Predictions of a model fitted to DFT for materials that may not exist (not first-principles results)

monoclinic Ir2ScLi3O6 (space group C2/m); ML-r2SCAN meta-GGA; estimated E_gap: 2.3 eV
Pmc2_1 AlInN2(100) [wurtzite (11-20)] with a Pm-3m PrCd(100) overlayer; ML-r2SCAN+rVV10 with HSE06 band edges (remark: this method failed a lab check; 4f levels left out); φBn: 0.7 eV
orthorhombic Ru2K5CsO9 (space group Pnma), (110) surface, from the bulk band edges; ML-r2SCAN meta-GGA; IP: 3.5 eV
interface of Ga0.125In0.875As with Al0.8125In0.1875Sb on GaAs0.3125Sb0.6875(001); ML-HSE06 + spin-orbit coupling (remark: this method failed a lab check); conduction-band edge of In0.1875Al0.8125Sb above that of In0.875Ga0.125As: 1.1 eV
monoclinic Ti5Ge2Sb3 (space group P2/m); ML-DFT (PBEsol); electrical resistivity at 300 K: 44 micro-ohm cm
Lu3Zn2Ga9 (space group Imm2); ML-r2SCAN meta-GGA; electrical resistivity at 300 K: 28 micro-ohm cm
hexagonal Dy3WO9B (space group P6_3); ML-r2SCAN meta-GGA; CBM effective mass: 3 mₑ
amorphous WNb (atomic ratio W:Nb = 74:26); ML-r2SCAN meta-GGA (remark: a learned potential made the glass; the modulus is about 15% above a fully relaxed glass's); Young's modulus E: 192 GPa
interface of Ga0.9375Al0.0625As with CdSe0.25S0.75 on ZnTe(001); ML-HSE06 + spin-orbit coupling (remark: this method failed a lab check); conduction-band edge of CdS0.75Se0.25 above that of Al0.0625Ga0.9375As: 0.0 eV
I4/mmm KAgO(110)/I4_1/amd LuVO4(100) interface; ML-r2SCAN+rVV10 (remark: this method failed a lab check); W_sep: 0.7 J m⁻²
monoclinic EuSr2I6 (space group C2/m); ML-HSE06 hybrid DFT; estimated E_gap: 3.3 eV
RuAl(110)/zircon-structured ZrSiO4(100) stack; ML-r2SCAN+rVV10 with HSE06 band edges; φBn: 2.1 eV
monoclinic Sn12Au4La (space group Pc); ML-r2SCAN meta-GGA; plasma frequency ωp: 3.0 eV
V3O6(AsO4) (space group P-4m2); ML-r2SCAN+rVV10; bulk elastic modulus: 61 GPa
RbBiS2 (space group R-3m); ML-r2SCAN meta-GGA (remark: without LO-TO splitting); highest optical phonon frequency at Γ: 245 cm^-1
monoclinic InCs5O4 (space group P2_1/m), (100) surface; ML-r2SCAN+rVV10; surface energy per unit area: 0.3 J m⁻²
trigonal Zn3MgSc2 (space group P-3m1); ML-r2SCAN meta-GGA; modulus of rigidity: 44 GPa
amorphous P–Sr–O (23.6 at.% P, 8.7 at.% Sr and 67.7 at.% O); ML-r2SCAN+rVV10 (remark: a learned potential made the glass); density: 3.1 g/cc
1L WSe2/amorphous Ta0.9La0.1O1.75N0.44 interface; ML-r2SCAN with hybrid band edges (remark: a learned potential made the glass; this method failed a lab check); conduction band offset (Ta0.9La0.1O1.75N0.44 relative to WSe2): 0.3 eV
monoclinic Zn4Ge3Sb3H8Ru5 (space group P2_1/c), (111) surface; ML-r2SCAN meta-GGA; surface energy per unit area: 0.7 J m⁻²
Pmc2_1 ScAlN2(110) [wurtzite (10-10)] with a Pm-3m NiAl(110) overlayer; ML-r2SCAN+rVV10 with HSE06 band edges (remark: this method failed a lab check); φBn: 1.9 eV
trigonal Sn2MnY6S14 (space group P3), manganese vacancy (V_Mn) diffusion, ion charge: 1, path: the easiest; ML-HSE06 on a learned potential's paths; diffusion energy barrier: 1.3 eV
orthorhombic Bi12SnIr4 (space group Cmcm), (010) surface; ML-r2SCAN meta-GGA; work function Φ: 4.1 eV
CuGa/amorphous ZrO2 interface; ML-r2SCAN meta-GGA (remark: a learned potential made the glass); unrelaxed W_sep: 0.8 J m⁻²